Values estimated by a neural network for materials that may not exist (not simulated directly):

With ML-r²SCAN and r²SCAN+rVV10, we obtain for CeAs$_{2}$O$_{6}$F$_{2}$ [No. 164] a total (electronic + ionic) dielectric constant of 10.6.
Calculations on MnCoRhSn [No. 216] with ML-r2SCAN yield a compression modulus of 174 GPa.
With ML-r²SCAN+rVV10 with HSE06 band edges, we obtain for chalcopyrite CuAlTe$_{2}$(001) with a rhombohedral CdCl$_{2}$(0001) overlayer a valence band offset (CdCl$_{2}$ relative to CuAlTe$_{2}$) of -2.78 eV.
Calculations on BiOCl monolayer contacted by PtTe with ML-r²SCAN+rVV10 yield a work per unit area to rigidly separate the interface of 0.23 J m⁻².
Calculations on the (001) surface plane of Ca$_{2}$PaP$_{3}$ [No. 12] with ML-r²SCAN+rVV10 yield a surface energy σ of 1.07 J m⁻².
With ML-r²SCAN+rVV10, we obtain for Cs$_{2}$Y$_{2}$S$_{3}$ [No. 187] an estimated E$_{g}$ of 0.00 eV.
Calculations on a-Te-Si-Ge (17 at.% Si and 11 at.% Ge, balance Te) with ML-HSE06 (remark: a learned potential made the glass) yield an estimated electronic band gap ignoring tail states of 1.46 eV.
Calculations on δ-Ni$_{2}$Si(001) deposited on cubic ZrO$_{2}$(111) with ML-r²SCAN+rVV10 (remark: this method failed a lab check) yield a work of separation of 1.42 J m⁻².
With ML-HSE06, we obtain for Li2CdLu4Si8O24 [C2/m] an estimated E$_{g}$ of 5.95 eV.
With ML-r2SCAN, we obtain for La$_{2}$Ni$_{6}$Ge [No. 12] an estimated E$_{g}$ of 0.00 eV.
With ML-r²SCAN+rVV10, we obtain for W(110)/Si-terminated Mo$_{3}$Si(110) (remark: this method failed a lab check) a work of separation of 4.65 J m⁻².
With ML-r²SCAN+rVV10 with HSE06 band edges, we obtain for F on S's site in Rb2S2 [P-62m] (in the growth that favours it most) (remark: further charges may be stable) an energy of defect formation with the Fermi level at the gap centre of 0.86 eV.
Calculations on YbPdTl [P-62m] with ML-r2SCAN yield a plasma energy of 3.14 eV.
With ML-r²SCAN+rVV10, we obtain for α-In$_{2}$Se$_{3}$ monolayer (tetrahedral In down) contacted by VS$_{2}$ a work per unit area to rigidly separate the interface of 0.25 J m⁻².
Calculations on In$_{2}$GaAs$_{3}$ [No. 156] with ML-r2SCAN yield a compression modulus of 61 GPa.
Calculations on the (0001) surface plane of Ba$_{5}$MgTcMoO$_{10}$ [No. 147] (from the bulk band edges) with ML-HSE06 yield a VBM depth below vacuum of 2.48 eV.